Estimates, from a fitted model

Each compound, then its ML-estimated average volume per atom [Å³/atom]
Ba3Ca2N6Zr2 = 18.85
Br6H8OSi3Ti = 20.3
KMg3AlMo5O20 = 15.06
Fe3S2Si2 [C2/m] = 13.28
RbErZnSe3 [Cmcm] = 28.0
Yb0.02Sm0.98 = 33.5
As2BiCaGaO7 [Cmm2] = 14.53
Yb3Re4Ni3Rh = 16.19
HgSe4Yb2 = 26.9
ClErNiS6Te2 = 23.6
MnSi2 = 12.21
Cs2Li2TeO5 = 16.44
FH2NaO5Si2Sn = 13.32
HgTe0.55O0.35S0.1 [Fm-3m] = 25.0
Br4CuH6O5 [C2/c] = 14.65
Si3Ti2 [P4/m] = 14.48
ClF23Ge3Mg3Si3 = 14.30
KO4PPb = 15.51
CoK4O9Si3 = 15.38
Cl9Ir2Rb3 [P6_3/mmc] = 26.7
PN8.64Ni0.36S = 16.29
Br2C4Cl2O6P2Ti = 20.6
Ba2CoS2Cl2O6 = 17.63
BCdNaO3 = 11.84
Cr0.3Hf0.7 = 19.12
ZnAs2H16C5Cl2O9 [P-1] = 10.51
NaLiMoH2O5 = 12.33
HfAl2.88Ti0.12 = 17.05
Sr3NiTb0.08In0.92O6 = 13.92
Bi2Ir2O9Pb = 13.39
Cu4O9Ta2 = 11.67
Na5O4PSe = 15.48